Surrogate-model predictions

Calculations on the TiSe(10-10) [P6<sub>3</sub>/mmc]/BaTiO<sub>3</sub>(110) [P4mm] interface with ML-estimated r2SCAN+rVV10 (remark: this method failed a lab check: work of separation) yield a work of separation of 1.31 J/m².
With ML-estimated r2SCAN+rVV10, we obtain for Ta(110) in contact with MoB(112) (remark: this method has passed no lab check, and failed one on pairs that react) a work of separation of 5.08 J/m².
With ML-estimated r2SCAN+rVV10, we obtain for Mg(0001) in contact with LaAlO<sub>3</sub>(10−10) (remark: this method failed a lab check: a work of adhesion's change between two substrates) a work of separation of 0.93 J/m².
With ML-estimated r2SCAN+rVV10, we obtain for the Rh<sub>2</sub>P(111) [Fm-3m]/Sm<sub>2</sub>O<sub>2</sub>S(01-11) [P-3m1] interface (remark: this method failed a lab check: work of separation) a work of separation of 1.09 J/m².
Calculations on the ZnSe(111)B [F-43m]/KHoS<sub>2</sub>(0001) [R-3m] interface with ML-estimated r2SCAN+rVV10 yield a work of separation of 0.78 J/m².
Calculations on K(110) in contact with Ga-terminated Ti<sub>2</sub>GaC(0001) with ML-estimated r2SCAN+rVV10 (remark: this method has passed no lab check, and failed one on pairs that react) yield a work of separation of 0.89 J/m².
With ML-estimated r2SCAN+rVV10, we obtain for the Mo(100) [Im-3m]/HoMg(110) [Pm-3m] interface a work of separation of 3.35 J/m².
Calculations on the CdZnTe<sub>2</sub>(100) [P-4m2] [zincblende (110)]/InGaSb<sub>2</sub>(100) [P-4m2] [zincblende (110)] interface with ML-estimated r2SCAN+rVV10 yield a work of separation of 0.98 J/m².
Calculations on the Tc(0001) [P6<sub>3</sub>/mmc]/AgGaTe<sub>2</sub>(103) [I-42d] interface with ML-estimated r2SCAN+rVV10 (remark: this method failed a lab check: work of separation) yield a work of separation of 2.17 J/m².
With ML-estimated r2SCAN+rVV10, we obtain for the LaZn(110) [Pm-3m]/Mg<sub>2</sub>PN<sub>3</sub>(100) [Cmc2<sub>1</sub>] interface (remark: this method failed a lab check: work of separation) a work of separation of 1.49 J/m².
Calculations on the Co<sub>2</sub>FeSi(111) [Fm-3m]/YAg(111) [Pm-3m] interface with ML-estimated r2SCAN+rVV10 yield a work of separation of 3.86 J/m².
With ML-estimated r2SCAN+rVV10, we obtain for Ce(111) in contact with Sc-terminated ScB<sub>2</sub>(11−21) (remark: this method has passed no lab check, and failed one on pairs that react) a work of separation of 2.12 J/m².
With ML-estimated r2SCAN+rVV10, we obtain for I4/mmm TiH2(112) on Fm-3m CaO(100) (remark: this method failed a lab check: work of separation) a work of separation of 0.91 J/m².
With ML-estimated r2SCAN+rVV10, we obtain for Pd(111) on Sc-ended ScB2(0001) (aluminium diboride structure) (remark: this method has passed no lab check, and failed one on pairs that react) a work of separation of 5 J/m².
With ML-estimated r2SCAN+rVV10, we obtain for the PdCoO<sub>2</sub>(01-15) [R-3m]/TaGe<sub>2</sub>(0001) [P6<sub>2</sub>22] interface a work of separation of 2.95 J/m².
Calculations on the Os(0001) [P6<sub>3</sub>/mmc]/IrSi(011) [Pnma] interface with ML-estimated r2SCAN+rVV10 yield a work of separation of 4.1 J/m².
Calculations on P-62m Pt2Ge(10-11) on Pm-3m MgAg(100) with ML-estimated r2SCAN+rVV10 yield a work of separation of 3.46 J/m².
With ML-estimated r2SCAN+rVV10, we obtain for the Ru<sub>5</sub>Si<sub>3</sub>(110) [Pbam]/BP(110) [F-43m] interface (remark: this method failed a lab check: work of separation) a work of separation of 3 J/m².
With ML-estimated r2SCAN+rVV10, we obtain for the TaN(100) [Fm-3m]/BaCl<sub>2</sub>(100) [Pnma] interface (remark: this method failed a lab check: work of separation) a work of separation of 0.63 J/m².
Calculations on Pnma GeS(100) on P63/m LaBr3(11-20) with ML-estimated r2SCAN+rVV10 yield a work of separation of 0.24 J/m².
Calculations on Y(0001) on W2C(111) (ζ-Fe2N structure) with ML-estimated r2SCAN+rVV10 (remark: this method has passed no lab check, and failed one on pairs that react) yield a work of separation of 3.42 J/m².
With ML-estimated r2SCAN+rVV10, we obtain for the YNi<sub>2</sub>(111) [Fd-3m]/SrMg<sub>2</sub>As<sub>2</sub>(10-11) [P-3m1] interface (remark: this method failed a lab check: work of separation) a work of separation of 1.83 J/m².
With ML-estimated r2SCAN+rVV10, we obtain for the YRh<sub>2</sub>(111) [Fd-3m]/ZrTe<sub>2</sub>(0001) [P-3m1] interface a work of separation of 1.75 J/m².
With ML-estimated r2SCAN+rVV10, we obtain for Mg(0001) in contact with PtCoO<sub>2</sub>(01−12) (remark: this method has passed no lab check, and failed one on pairs that react) a work of separation of 2.65 J/m².